A fitted model's guesses for known or invented materials:

Calculations on rhombohedral Al₂Zr₃Pa₃(11-20) (R32, #155) with ML-r²SCAN yield a r²SCAN adsorption energy of H of -1.06 eV. With ML-r²SCAN+U, we obtain for monoclinic CrLi₂AsO₄ (C2/m, #12) an electron band mass of 1.39 mₑ. With ML-r²SCAN+rVV10, we obtain for BiOCl(001) [P4/nmm]/CdSnAs₂(110) [I-42d] (remark: this method failed a lab check) a work of separation of 0.22 J m⁻². Calculations on trigonal Ga₃Mn₂ (P-3m1, #164) with ML-r²SCAN yield a Drude plasma frequency of 4.10 eV.